ML-DFT-r2SCAN gives a dilute Mn solute in Ga (P6/mmm, No. 191) an E_sol relative to the pure solute element of -0.11 eV.
ML-r2SCAN+rVV10 gives amorphous Al60Hf25Ni15 oxide (remark: a learned potential made the glass) an energy of formation of -3.23 eV atom⁻¹.
an ML model of the study of adsorption in HSE06 (starting from r2SCAN's structures) predicts that a (0001) slab of Ti5Y2C3 (R-3m, No. 166) has an Ead of H using HSE06 of -1.45 eV.
ML-DFT-r2SCAN predicts that C3H10N9NaO5 (Pc, No. 7) has a high-frequency dielectric constant ε∞ (r2SCAN) of 2.63.